Surrogate-model predictions for possibly hypothetical materials (not simulated directly).

ML-r2SCAN meta-GGA run on orthorhombic manganese cobaltite (Co₂MnO₄) (Pnma) finished: largest atomic moment = 3.81 μB
ML-r²SCAN shifted to the HSE06 gap run on rhombohedral Co₃Ce₆Li₂Se₁₂S₂ (R3) finished: birefringence at 589 nm = 0.171
ML-r2SCAN meta-GGA run on rhombohedral Cs₂CdSe₂O₆ (R-3m) finished: electron Frohlich coupling = 3.46
ML-r2SCAN meta-GGA run on CuAgAu4Al2 (P-4m2) finished: universal anisotropy index = 6.3
ML-r2SCAN meta-GGA run on rhombohedral ordered Ba₀.₅Sr₀.₅F (R-3m) finished: mean phonon frequency = 145 cm-1
ML-r2SCAN meta-GGA run on rhombohedral intermetallic Ga₃Pt₄ (R-3) finished: Poisson ratio = 0.398
ML-r2SCAN meta-GGA run on tetragonal AgDySF (P4/nmm) finished: elastic constant (C44) = 28.6 GPa
ML-r²SCAN+rVV10 run on Si₃Ge(110) [P-4m2] [diamond structure (100)]/Sr₂Nb₂O₇(010) [Cmc2₁] interface finished: shortest distance across = 1.72 Å